# Neural-network predictions for materials that may not exist

Al4C4Cr in P2_1/m
functional: ML-DFT (r2SCAN)
resistivity at 300 K: 88 μΩ cm